These calculated values have been blurred a little, so none is exact

compound & system & functional & [0 0 1] migration barrier [eV] \\
\hline
rutile GeO₂ & migration of the tungsten interstitial, triply positive, unpaired electrons: 1 & approximate DFT (r2SCAN) & 2.42 \\